A fitted model's guesses for possibly hypothetical materials (not first-principles results):

junction between Sr₀.₅Pb₀.₅SnO₃ and Sr₀.₅Pb₀.₅HfO₃, strained to PrScO₃ (001) by an ML model of a dielectric-dependent hybrid with spin–orbit coupling (remark: this method failed a lab check) → conduction band offset ΔEc (positive if lower in Sr₀.₅Pb₀.₅SnO₃) 1.14 eV
tetragonal YPtAsO (P4/nmm, No. 129) by ML-DFT-r2SCAN → ħω_p 4.13 eV
monoclinic Rh₂Ge₃ (C2/m, No. 12) by ML-DFT-r2SCAN → modulus of rigidity (G) 60 GPa
ZrO₂ (210) (polar orthorhombic hafnia structure)/Bi (0001) interface by ML-r²SCAN+rVV10 with HSE06 band edges → n-SBH 2.22 eV
AgPo2TeO8 (Cmmm) by ML-DFT-r2SCAN → bulk modulus K 128 GPa
orthorhombic BaCuScO₃ (Cmcm, No. 63) by ML-DFT-HSE06 → electronic contribution to the dielectric constant 4.32
rhombohedral TlLuS₂ (R3̄m, No. 166) by ML-DFT-r2SCAN (remark: without LO-TO splitting) → highest phonon wavenumber at q = 0 (without LO–TO splitting) 277 cm^-1
S₆₆Te₃₄ glass by ML-DFT-r2SCAN (remark: a learned potential made the glass) → ε(0) 14.2
amorphous Si42Ca41Ba17 oxynitride with 46% N by ML-DFT-r2SCAN (remark: a learned potential made the glass) → ε(0) 13.0
B₄₉Mo₄₅Ti₆ glass by ML-DFT-r2SCAN (remark: a learned potential made the glass) → energy of formation ΔEf -0.19 eV per atom
La₃Co–a-ZrO₂ interface by ML-DFT-r2SCAN (remark: a learned potential made the glass) → work of separation W_sep without relaxation 3.58 J m-2
monoclinic Bi₂PN (P2₁, No. 4), (100) slab by ML-RPBE → DFT-RPBE adsorption energy E_ads of N 1.31 eV
junction between NaSbO₃ and KTaO₃, strained to AgTa₀.₂₅Sb₀.₇₅O₃ (001) by an ML model of a dielectric-dependent hybrid with spin–orbit coupling (remark: this method failed a lab check) → valence band offset ΔEv (positive if lower in KTaO₃) -0.48 eV
junction between AlSb and SiGe (Ge fraction 0.1875), strained to AlAs₀.₆₈₇₅P₀.₃₁₂₅ (001) by ML-HSE06 with spin–orbit coupling (remark: this method failed a lab check) → conduction band offset ΔEc (positive if lower in AlSb) -0.08 eV
Ni with Se in solid solution (800 K) by ML-DFT-r2SCAN → Gibbs energy of GB segregation -0.88 eV
junction between SiGe (Ge fraction 0.5) and InAlP (In fraction 0.25), strained to Ge (110) by ML-HSE06 with spin–orbit coupling (remark: this method failed a lab check) → valence band offset ΔEv (positive if lower in In₀.₂₅Al₀.₇₅P) 1.07 eV
Ba2FeO3F (P4/nmm), neutral Fe vacancy, Fe-rich by ML-r²SCAN+U → E_f 5.93 eV
CuInS₂ (101) on an Y₂Ti₂O₇ (110) substrate by ML-r²SCAN+rVV10 (remark: this method failed a lab check) → interfacial work of separation 0.68 J m-2
YGaI4 (C2/m), temperature: 300 by ML-r²SCAN+rVV10 → lattice contribution to the thermal conductivity at 300 K (directional average, single isotope per element, r2SCAN + BTE) 0.64 W/m-K
Si3Mo3OsPd18 (P-3m1) by ML-DFT-r2SCAN → estimated band gap 0.00 eV
tetragonal Mg₈Al₃Zn₇Pd₄Rh₂S₂ (P4/mmm, No. 123) by ML-DFT-r2SCAN → ħω_p 4.53 eV
trigonal Hf₅Mg₂PdO₁₄ (P3̄m1, No. 164) by ML-DFT-r2SCAN (remark: without LO-TO splitting) → highest phonon wavenumber at q = 0 (without LO–TO splitting) 729 cm^-1
monoclinic Zr₄C₃ (C2/m, No. 12), (010) slab by an ML model of the study of adsorption in HSE06 (starting from r²SCAN's structures) → ΔE_ads(CO) at the HSE06 level -3.53 eV
Au7Zn3 (C2/m) by ML-DFT-r2SCAN → ħω_p 7.54 eV